Task: estimate the ML-r2SCAN result for a Nb3Pb/Ge(111) stack.
Answer: interface energy 0.29 J m⁻²

Q: What does ML-r2SCAN give for a WIr/β-Ga2O3(001) stack?
A: The interface energy is 2.33 J m⁻².

Q: What does ML-r2SCAN give for an YPd3/ZnO(0001) stack?
A: The interface energy is -0.94 J m⁻².

Task: estimate the ML-r2SCAN result for a Zn/InGaAs2(001) stack.
Answer: interface energy 0.53 J m⁻²

Q: What does ML-r2SCAN give for an Os/4H-SiC(0001) stack?
A: The interface energy is 1.93 J m⁻².

Task: estimate the ML-r2SCAN result for a TaGe2/ZnO(10-10) stack.
Answer: interface energy 1.19 J m⁻²

Task: estimate the ML-r2SCAN result for a ZrMo2/3C-SiC(110) stack.
Answer: interface energy 1.69 J m⁻²

Q: What does ML-r2SCAN give for ZrNi on N-terminated diamond(001)?
A: The interface energy is 1.63 J m⁻².

Q: What does ML-r2SCAN give for a Nb3Ir/GaP(110) stack?
A: The interface energy is 0.80 J m⁻².

Task: estimate the ML-r2SCAN result for a ZrNi2Ga/GaN(10-10) stack.
Answer: interface energy 0.64 J m⁻²

Q: What does ML-r2SCAN give for a LaNi3/AlGaN2(000-1) stack?
A: The interface energy is 0.71 J m⁻².

Q: What does ML-r2SCAN give for Au2Pb on InGaAs2(001)?
A: The interface energy is 0.42 J m⁻².